Estimates for ideal, clean interfaces

Q: What does ML-r2SCAN+rVV10 give for rhombohedral Ti8C5(0001)/tetragonal Sn(101)?
A: The W_sep is 3.23 J/m².

Task: estimate the ML-r2SCAN+rVV10 result for cubic Al(100)/hexagonal ThNi2(0001).
Answer: W_sep 4.25 J/m²

Task: estimate the ML-r2SCAN+rVV10 result for cubic SrTe(100)/cubic NaBr(100).
Answer: W_sep 0.23 J/m²

Task: estimate the ML-r2SCAN+rVV10 result for cubic Ti3AlN(100)/cubic NaBr(100) (remark: this method failed a lab check: work of separation).
Answer: W_sep 0.74 J/m²